Estimated by a model fitted to DFT

ML-estimated HSE06 predicts that the Cd-on-In substitution immediately neighbouring Na at an interstitial site in cubic InP (F-43m) has a binding energy for Cd_In(-1) + Na_i(+1) → Cd_In–Na_i(0) of 0.43 eV.
surrogate HSE06 predicts that the Sb-on-C substitution directly beside F on the C sublattice in 4H-SiC has a binding energy of the complex formed via F_C(+3) + Sb_C(+1) → F_C–Sb_C(+4) of -0.71 eV.
ML-predicted HSE06 gives Sc on the Hf site next to W substituting for Hf in polar orthorhombic HfO2 a binding energy (positive if they attract) (between neutral defects) of 3 eV.
ML-estimated HSE06 predicts that a Na atom at an interstitial site paired with a Si interstitial in silicon has a reaction energy gain for Na_i(+1) + Si_i(-1) → Na_i–Si_i(0) of 1.01 eV.
ML-HSE06 gives a defect pair of substitutional Se on the P site and a vanadium interstitial defect in zinc-blende gallium phosphide (remark: shallow levels aren't counted) a trap level Et − Ev (3+/2+) of 0.15 eV.
ML-estimated DFT-r2SCAN predicts that interstitial vanadium diffusion in hexagonal beryllium oxide (BeO) (P63mc, No. 186) (wurtzite, q = +2) has a migration barrier of 1.95 eV.
ML-predicted HSE06 predicts that Te substituting for O beside a C_Al substitution in α-Al2O3 (R-3c) (remark: shallow levels aren't counted) has a +3/+1 charge-state transition energy above the VBM of 1.55 eV.
ML-predicted HSE06 predicts that Cl substituting for As paired with an In_Ga substitution in zinc-blende GaAs has an association energy for Cl_As(0) + In_Ga(0) → Cl_As–In_Ga(0) of 0.42 eV.